AuSn (10-10) surface (space group P63/mmc, #194) | ML-PBEsol | work function: 4.34 eV